Estimates for ideal, clean interfaces

Crystal	Theory	Remark	Work of separation [J/m²]
P63/mmc InSe(0001) on Fm-3m ThO2(111)	surrogate r2SCAN+rVV10	-	0.48
P-3m1 Ta2C(0001) on P63/mmc YSF(0001)	surrogate r2SCAN+rVV10	this method failed a lab check: work of separation	1.27